# Neural-network predictions for known or invented materials (not calculations)

monoclinic Mn₄V₆SnTe₁₈ (space group C2/m) by ML-r2SCAN+rVV10 → predicted band gap 0.0 eV
orthorhombic Sc₆Tl₂In₃CuS₁₂ (space group Pmma) by ML-r2SCAN+rVV10 → shear modulus 35 GPa
monoclinic C₄H₁₆I₆N₂Ti (space group P2/m) by ML-r2SCAN+rVV10 → predicted band gap 1.3 eV
Lu₃Al₅O₁₂ garnet by ML-DFT (r2SCAN) → mean linear thermal expansion at 300 K 7 ppm/K
hexagonal Ta₃SeI₄Br₃ (space group P6₃mc) by ML-r2SCAN+rVV10 → predicted band gap 1.0 eV
orthorhombic HfVZn₂ (space group Pmn2₁), (110) surface by ML-DFT (r2SCAN) → work function 4.1 eV
tetragonal Au₄P₁₁WTe₁₆ (space group I4/mmm) by ML-r2SCAN+rVV10 → predicted band gap 0.0 eV
interface of β-(AlₓGa₁₋ₓ)₂O₃ (x = 0.25) with β-Al₀.₅In₀.₂₅Ga₁.₂₅O₃ on β-Al₁.₅In₀.₂₅Ga₀.₂₅O₃(−201) by an ML model of a dielectric-dependent hybrid + spin-orbit coupling (remark: this method failed a lab check) → hole barrier from the first layer into the second -0.2 eV
orthorhombic ScPd₃Sn₂ (space group Cmmm) by ML-DFT (r2SCAN) → shear modulus 31 GPa
amorphous Fe70Si17Mg13 oxide by ML-DFT (r2SCAN) (remark: a learned potential made the glass) → static dielectric constant 12
tetragonal RhBe₂ (space group I4/mmm) by ML-DFT (r2SCAN) → energy of formation -0.6 eV per atom
orthorhombic Ag₂BaSnSe₄(010) on top of cubic Si(100) by ML-r2SCAN+rVV10 with HSE06 band edges → valence offset (film less substrate) 0.5 eV
Hg0.0625Mg0.9375Te/Hg0.4375Cd0.5625Te on InSb(110) by ML-HSE06 + spin-orbit coupling (remark: this method failed a lab check) → hole barrier from the first layer into the second -0.8 eV
SrLiSiNiPt2 (space group Cm) by ML-DFT (r2SCAN) → predicted band gap 0.0 eV
monoclinic Sr₅PbO₆ (space group C2/m) by ML-DFT (r2SCAN) → static permittivity 37
triclinic ordered Mg₀.₅Zn₀.₅Cr₂O₄ (space group P-1), (010) surface by ML-DFT (r2SCAN) → ionization potential 4.6 eV